Estimates for ideal, clean interfaces

hexagonal Hf(10-11) deposited on cubic TiW(110) [bcc (110)] by ML-predicted r²SCAN+rVV10 => work per unit area to separate the interface into two free surfaces 4.06 J/m2
hexagonal Tm(10-10) deposited on tetragonal Hf3Ge2(100) by ML-predicted r²SCAN+rVV10 => work per unit area to separate the interface into two free surfaces 2.86 J/m2
cubic TiW(110) [bcc (110)] deposited on cubic LuMg(100) by ML-predicted r²SCAN+rVV10 => work per unit area to separate the interface into two free surfaces 3.02 J/m2
tetragonal Cu2ZnGeSe4(001) deposited on tetragonal LaCuOSe(102) by ML-predicted r²SCAN+rVV10 => work per unit area to separate the interface into two free surfaces 0.71 J/m2
hexagonal TaS2(0001) deposited on cubic SrTiO3(100) by ML-predicted r²SCAN+rVV10 (remark: this method failed a lab check: work of separation) => work per unit area to separate the interface into two free surfaces 0.65 J/m2
TiSi2(010) [Fddd] deposited on rhombohedral Bi2GeTe4(0001) by ML-predicted r²SCAN+rVV10 (remark: this method failed a lab check: work of separation) => work per unit area to separate the interface into two free surfaces 0.85 J/m2
tetragonal Nb3Si2(110) deposited on hexagonal Be(0001) by ML-predicted r²SCAN+rVV10 => work per unit area to separate the interface into two free surfaces 3.67 J/m2
Fm-3m Pt(100) on R-3m MgB9N(10-11) by ML-predicted r²SCAN+rVV10 (remark: this method failed a lab check: work of separation) => work per unit area to separate the interface into two free surfaces 4.56 J/m2
cubic Ir(100) deposited on tetragonal HgCdTe2(100) [zincblende (110)] by ML-predicted r²SCAN+rVV10 (remark: this method failed a lab check: work of separation) => work per unit area to separate the interface into two free surfaces 2.36 J/m2
tetragonal Zr3Si(100) deposited on tetragonal ZnGa2S4(100) by ML-predicted r²SCAN+rVV10 (remark: this method failed a lab check: work of separation) => work per unit area to separate the interface into two free surfaces 2.36 J/m2
cubic ZnS(110) deposited on NaCl-type LuN(100) by ML-predicted r²SCAN+rVV10 => work per unit area to separate the interface into two free surfaces 0.6 J/m2
η′-Cu6Sn5(001) deposited on orthorhombic perovskite NaMgF3(001) by ML-predicted r²SCAN+rVV10 (remark: this method failed a lab check: work of separation) => work per unit area to separate the interface into two free surfaces 0.47 J/m2
Cmcm Nb2B3(111) on I4/m Nb5Se4(100) by ML-predicted r²SCAN+rVV10 => work per unit area to separate the interface into two free surfaces 1.74 J/m2
hexagonal Ho(10-10) deposited on hexagonal NbSe2(0001) by ML-predicted r²SCAN+rVV10 => work per unit area to separate the interface into two free surfaces 2.72 J/m2
tetragonal InBi(001) deposited on thortveitite-type Lu2Si2O7(010) by ML-predicted r²SCAN+rVV10 (remark: this method failed a lab check: work of separation) => work per unit area to separate the interface into two free surfaces 0.52 J/m2
hexagonal LaCu2(0001) deposited on tetragonal BaWO4(101) by ML-predicted r²SCAN+rVV10 (remark: this method failed a lab check: work of separation) => work per unit area to separate the interface into two free surfaces 0.74 J/m2